H6C8N2ClO2 (No. 123)
functional: ML-r²SCAN+rVV10
predicted energy gap: 1.59 eV

CaTiS3 (calcium titanium sulfide) (No. 62)
functional: ML-r2SCAN meta-GGA
predicted energy gap: 0.58 eV